Learned estimates of DFT results.

Crystal  Functional  Remark  Formation energy [eV/atom]
glassy germanium-silicon-arsenic-antimony-selenium (45 at.% Ge, 17 at.% Si, 12 at.% As, 6 at.% Sb and 20 at.% Se)  ML-r2SCAN+D3  a learned potential made the glass  -0.04